GdFeO3-type BiO3Rh by ML-HSE06, on the structure from r2SCAN → electronic permittivity in HSE06 9.3
PdSiTe2 [I-42d], Pd and Te on each other's sites, charge: 0 by ML-r2SCAN meta-GGA → energy to exchange two nearby atoms 2.32 eV
NiTe2–single-layer WSe2 interface by ML-r2SCAN+rVV10 → unrelaxed work of separation 0.30 J/m²
Ga2MgTe2 [I4_1/amd, No. 141], (001) face by ML-r2SCAN meta-GGA → surface energy 0.30 J/m2